Source of all values: a machine-learned model estimating the named method's output, not calculations or measurements. Some random noise has been added.

As for Zr_{Ge}-Al_{Si} in zinc-blende SiGe (F4̄3m, ordered arrangement of the alloy atoms), the binding energy (positive if they attract) (between neutral defects) with surrogate DFT-HSE06 comes out at about 0.4 eV.
The surrogate DFT-HSE06 overall binding energy for the vacancy-centred SnAs3V cluster in diamond-cubic Ge (Fd-3m) (remark: all defects neutral) is 5.0 eV.
The entry for Sc on Ge's site next to interstitial Nb in zinc-blende SiGe (F-43m, an ordered alloy) records the surrogate DFT-HSE06 pairing energy (positive means attraction) for neutral defects as 2.0 eV.
This section concerns the carbon-tungsten pair (C_i–W_Si) in zinc-blende Si0.5Ge0.5 (an ordered alloy), whose binding energy (> 0 is attractive) for neutral pair from neutral constituents in surrogate DFT-HSE06 is about 2.20 eV.
In the case of the Nb–H complex (Nb_Si–H_i) in zinc-blende Si0.5Ge0.5 (#216, an ordered alloy), the binding energy (positive if they attract) (between neutral defects) from surrogate DFT-HSE06 is 1.17 eV.
The total vacancy-dopant binding energy obtained with surrogate DFT-HSE06 for a complex of one vacancy and one N and two Be on adjoining lattice sites in Si-I (remark: all defects neutral) is 5.18 eV.
The entry for the Pd-Zr pair (Pdᵢ–Zr_Si) in Si-I records the surrogate DFT-HSE06 pairing energy (isolated defects minus complex) for neutral pair from neutral constituents as 1.8 eV.
Question: For an Ag–Li defect pair (Agᵢ–Liᵢ) in germanium, what is the association energy (neutral pair from neutral constituents, > 0 is attractive) in surrogate DFT-HSE06? Answer: about 0.3 eV.
At the surrogate DFT-HSE06 level, the pair binding energy (energy cost of separating the pair) for neutral pair from neutral constituents for interstitial sulfur paired with interstitial sulfur (S_i–S_i) in diamond-cubic Ge is 0.71 eV.
The surrogate DFT-HSE06 prediction for the incremental interstitial binding energy of the complex formed when one hafnium atom in an interstitial position joins a cluster of two Zn substituted next to a vacancy in α-Ge (remark: all defects neutral) is about 2.3 eV.
For interstitial Al next to interstitial Ru in diamond cubic Si (Fd-3m), surrogate DFT-HSE06 gives the pairing energy for neutral defects (energy released on pairing) as about 1.0 eV.
